Estimates, from a fitted model

Columns: ML-estimated band gap energy [eV]; ML-estimated Young's modulus [gigapascals]; ML-estimated bulk modulus [GPa]
Na$_{2}$SnPbS$_{4}$ 1.9 47.3 34.6
SiB$_{4}$O$_{8}$ 8.3 165 97
Cu$_{1.7}$Ni$_{0.3}$O 2.4 35.4 118
Sn$_{0.99}$Ge$_{0.01}$Se 0.9 45.6 33.0
ClO2Ta 3.7 104 61
Zn2BInTe5 1.6 52 37.3